Surrogate-model predictions

K$_2$PtS$_2$(011) (Immm) covered by PdSe$_2$(001) (Pbca)
functional: ML-estimated r2SCAN+rVV10
work per unit area to separate the interface into two free surfaces: 0.43 J/m²

V$_2$AlC(0001) (P6$_3$/mmc) covered by Mo(111) (Im-3m)
functional: ML-estimated r2SCAN+rVV10
work per unit area to separate the interface into two free surfaces: 4.58 J/m²

I4/mmm Ba2ZnN2(001) on Pm-3m CsBr(110)
functional: ML-estimated r2SCAN+rVV10
work per unit area to separate the interface into two free surfaces: 0.41 J/m²

HfSe$_3$(001) (P2$_1$/m) covered by KHgF$_3$(110) (Pm-3m)
functional: ML-estimated r2SCAN+rVV10
work per unit area to separate the interface into two free surfaces: 0.29 J/m²

Cmcm Hf3AlN(001) on I41/amd BaCu2O2(100)
functional: ML-estimated r2SCAN+rVV10
remark: this method failed a lab check: work of separation
work per unit area to separate the interface into two free surfaces: 2.2 J/m²

Sb$_2$Se$_3$(100) (Pnma) covered by MgSiAs$_2$(001) (I-42d)
functional: ML-estimated r2SCAN+rVV10
work per unit area to separate the interface into two free surfaces: 0.69 J/m²

SiO$_2$(110) (I-42d) covered by Pt(100) (Fm-3m)
functional: ML-estimated r2SCAN+rVV10
remark: this method failed a lab check: work of separation
work per unit area to separate the interface into two free surfaces: 1.68 J/m²

HgCdTe$_2$(100) (P-4m2) [zincblende (110)] covered by Cr(110) (Im-3m)
functional: ML-estimated r2SCAN+rVV10
remark: this method failed a lab check: work of separation
work per unit area to separate the interface into two free surfaces: 1.95 J/m²

I41/a BaMoO4(001) on P-3m1 CaMg2Sb2(0001)
functional: ML-estimated r2SCAN+rVV10
work per unit area to separate the interface into two free surfaces: 0.69 J/m²

GdGaO$_3$(001) (Pnma) covered by BiO$_2$(100) (C2/c)
functional: ML-estimated r2SCAN+rVV10
work per unit area to separate the interface into two free surfaces: 1.22 J/m²

P6/mmm SrAg5(0001) on Pnma LaBO3(011)
functional: ML-estimated r2SCAN+rVV10
remark: this method failed a lab check: work of separation
work per unit area to separate the interface into two free surfaces: 1.14 J/m²

HfSiO$_4$(100) (zircon structure)–Zr(0001) interface
functional: ML-estimated r2SCAN+rVV10
remark: this method failed a lab check: a work of adhesion's change between two substrates
reversible work per unit area to separate the interface into two free surfaces: 1.73 J/m²